Estimated by a model fitted to DFT

1. cubic yttrium oxide in No. 206, Cd-vacancy pair (CdY–VO): surrogate HSE06 binding energy for (Cd<sub>Y</sub>-V<sub>O</sub>)<sup>+2</sup> formed from Cd<sub>Y</sub><sup>0</sup> + V<sub>O</sub><sup>+2</sup> (energy cost of separating the pair) 0.94 eV
2. MgO in Fm-3m, Al on Mg's site next to interstitial C: ML-predicted HSE06 (remark: shallow levels aren't counted) transition level ε(+1/0) measured from the VBM 4.09 eV
3. α-Al2O3 in R-3c, Br on O's site next to Si on Al's site: estimated HSE06 (remark: shallow levels aren't counted) transition level ε(−2/−4) measured from the VBM 8.06 eV
4. InP (indium phosphide), Na in an interstitial position adjacent to vanadium in an interstitial position: surrogate HSE06 binding energy for E<sub>F</sub> at midgap (energy cost of separating the pair) -0.13 eV
5. SiC (silicon carbide) in No. 186, As hopping between interstitial positions, 4H, neutral: ML-HSE06 migration barrier 1.87 eV
6. CaF2 in Fm-3m, Hf on Ca's site next to N on F's site: ML-predicted HSE06 binding energy for (Hf<sub>Ca</sub>-N<sub>F</sub>)<sup>0</sup> formed from Hf<sub>Ca</sub><sup>+2</sup> + N<sub>F</sub><sup>-2</sup> (energy cost of separating the pair) 3.49 eV
7. InGaZnO<sub>4</sub> (IGZO) in No. 10, Li-Ta pair (LiZn–TaGa), alloy in an ordered configuration: surrogate HSE06 binding energy for neutral pair from neutral constituents (energy cost of separating the pair) 3.26 eV
8. anatase (titanium dioxide), Al-As pair (AlTi–AsTi): ML-predicted HSE06 (remark: shallow levels aren't counted) transition level ε(+2/+1) measured down from the CBM 3 eV
9. hexagonal La2O3 in P-3m1, Hf on La's site next to Re on La's site: ML-estimated HSE06 binding energy for (Hf<sub>La</sub>-Re<sub>La</sub>)<sup>-1</sup> formed from Hf<sub>La</sub><sup>+1</sup> + Re<sub>La</sub><sup>-2</sup> (energy cost of separating the pair) 0.64 eV
10. BAs in F-43m, Br migration by the interstitial mechanism, zinc-blende, charge -1: ML-predicted r2SCAN migration barrier 1.73 eV
11. wurtzite AlN in P63mc, Ca on Al's site next to Mn on Al's site: estimated HSE06 (remark: shallow levels aren't counted) transition level ε(+1/0) measured from the VBM 1.17 eV
12. CdTe (cadmium telluride), N hopping between interstitial positions, -1 charge state: surrogate HSE06 migration barrier 1.16 eV
13. Au (gold), diffusion of the Lu<sub>Au</sub>-V<sub>Au</sub> complex: ML-predicted r2SCAN migration barrier 0.89 eV
14. monoclinic hafnium oxide, Ca-N pair (Ca<sub>Hf</sub>–N<sub>i</sub>): estimated HSE06 binding energy for (Ca<sub>Hf</sub>-N<sub>i</sub>)<sup>+1</sup> formed from Ca<sub>Hf</sub><sup>-2</sup> + N<sub>i</sub><sup>+3</sup> (energy cost of separating the pair) 2.37 eV
15. GaAs (gallium arsenide), diffusion of the I<sub>As</sub>-V<sub>As</sub> complex, -1 charge state: estimated HSE06 migration barrier 3.1 eV
16. ZnTe (zinc telluride), C hopping between interstitial positions, neutral: surrogate HSE06 migration barrier 0.79 eV